Values estimated by a neural network for real and hypothetical materials (not simulated directly).

Within ML-r²SCAN+U shifted to the HSE06 gap, Ca2HgTa2O8 in C2/c is found to have a predicted offset of the absorption onset above the band gap of 0.273 eV.
Sr2MgCl6 in P-3 was studied in ML-r²SCAN shifted to the HSE06 gap + spin-orbit coupling, where its predicted offset of the absorption onset above the band gap equals 0.168 eV.